tetragonal Ra2CuO2F2 (space group I4/mmm, #139) was studied in ML-PBEsol+U, where its static dielectric constant equals 14.6. glassy Ti0.59La0.23Te0.18O1.885 was studied in ML-r2SCAN with HSE06's shift (remark: a learned potential made the glass; this method failed a lab check), where its predicted Tauc gap equals 3.90 eV. Within ML-HSE06 + spin-orbit coupling, the In0.25Al0.625Ga0.125Sb/InAsP (P fraction 0.9375) heterojunction, (001) orientation, at the in-plane lattice constant of GaSb (remark: this method failed a lab check) is found to have a hole barrier from the first layer into the second of 0.65 eV. orthorhombic K11Tb2O2F13 (space group Cmcm, #63) was studied in ML-hybrid DFT (HSE06) (remark: 4f levels left out), where its predicted band gap equals 3.92 eV. Within ML-r2SCAN with HSE06 band edges, the interface between ZrH and AlN(0001) (remark: this method failed a lab check) is found to have an electron barrier of 1.87 eV. Within ML-r2SCAN+rVV10, glassy Sn0.4Ge0.39Zn0.21O1.79 (remark: a learned potential made the glass) is found to have a Young's modulus of 96 GPa. H at an interstitial site in monoclinic ordered Mg0.5Cd0.5O (space group Cm, #8) was studied in ML-DD-RSH-CAM (remark: further charges may be stable), where its transition level above valence band (+1/0) equals 3.63 eV. Within ML-r2SCAN+U and HSE06, NaFe(SeO4)2 (space group C2/m) is found to have an electronic permittivity of 3.08. Within ML-DFT (r2SCAN), rhombohedral Y2Hf16Ga (space group R3m, #160) is found to have a predicted band gap of 0.00 eV. The Ga self-interstitial in monoclinic Sr3Ga2P4 (space group C2/c, #15) was studied in ML-r2SCAN with HSE06 band edges (remark: further charges may be stable), where its transition level above valence band (+1/0) equals 1.39 eV. Within an ML model of a dielectric-dependent hybrid + spin-orbit coupling, YGa0.75Lu0.25O3/K0.5Ag0.5Ta0.25Nb0.75O3 on LSAT(001) (remark: this method failed a lab check) is found to have a hole barrier from the first layer into the second of -0.52 eV. glassy Al0.44Y0.28Si0.23Ti0.05O1.64 was studied in ML-DFT (r2SCAN) (remark: a learned potential made the glass), where its predicted gap with tail states equals 3.60 eV. Within ML-r2SCAN+rVV10, glassy C37O3Si60 (2.358 g/cm3) (remark: a learned potential made the glass) is found to have a Young's modulus of 156 GPa. Within ML-r2SCAN+U and HSE06, Co2Ge(P2O7)2 (space group C2/c) is found to have an electronic permittivity of 2.76. Li4BiInO6 (space group P-1) (at 300 K) was studied in ML-DFT (r2SCAN), where its isotopically pure lattice thermal conductivity equals 2.28 W/(m K). Within ML-DFT (r2SCAN), tetragonal Zn7NiPd9Pt6Rh (space group P4/nmm, #129) is found to have a predicted band gap of 0.00 eV. glassy Si0.74C0.21N0.05 (2.227 g/cm3) was studied in ML-r2SCAN+rVV10 (remark: a learned potential made the glass), where its formation energy equals 0.25 eV/atom. the In0.8125Ga0.1875As0.875Sb0.125/InAs heterojunction, (001) orientation, at the in-plane lattice constant of GaSb was studied in ML-HSE06 + spin-orbit coupling (remark: this method failed a lab check), where its hole barrier from the first layer into the second equals 0.15 eV. Within ML-DFT (r2SCAN), tetragonal Ir4GeSe3 (space group I4/mmm, #139) (remark: without LO-TO splitting) is found to have a highest zone-center phonon of 263 cm-1. Within ML-hybrid DFT (HSE06), F on the S site in hexagonal β-copper(I) thiocyanate (remark: further charges may be stable) is found to have a transition level above valence band (0/-1) of 1.15 eV. the HfN(100)/single-layer PtTe2 junction was studied in ML-r2SCAN+rVV10, where its unrelaxed work of separation equals 1.59 J/m². Within ML-RPBE, the (103) surface of Sc7WSi16 (space group F222) is found to have an adsorption energy of H by RPBE of -0.34 eV. Within ML-DFT (r2SCAN), triclinic AgPd(IO3)3 (space group P-1, #2) is found to have a hole mass of 8.6 m_e. The (101) face of tetragonal Ti2NiPt (space group P4/mmm, #123) was studied in ML-DFT (r2SCAN), where its work function equals 3.98 eV. Tl on B's site in Tl2Ag2B26P4S11 (space group Immm) was studied in ML-hybrid DFT (HSE06) (remark: further charges may be stable), where its transition level above valence band (0/-1) equals 1.16 eV. P4/mmm CoPt(100) on C2/c SrAl4O7(001) was studied in ML-r2SCAN+rVV10 (remark: this method failed a lab check), where its work of separation equals 1.71 J/m². monoclinic PbGe2F8 (space group C2/m, #12) was studied in ML-hybrid DFT (HSE06), where its predicted band gap equals 5.48 eV. Within ML-DFT (r2SCAN), hexagonal Dy4TaNb12Sb3P3 (space group P-62m, #189) is found to have a bulk modulus of 143 GPa. Within ML-DFT (r2SCAN), K2W3O9(TeO3) (space group P21/c) is found to have a formation energy of -2.17 eV/atom. Within ML-hybrid DFT (HSE06), glassy Ge3S31Se45Si21 (remark: a learned potential made the glass) is found to have a predicted gap without tail states of 2.97 eV. cubic RbSrAsO3 (space group P213, #198) was studied in ML-r2SCANh (remark: without LO-TO splitting), where its highest zone-center phonon equals 802 cm-1. glassy B0.88Ca0.12O1.44 was studied in ML-r2SCAN+rVV10 (remark: a learned potential made the glass), where its density equals 2.19 g/cm³.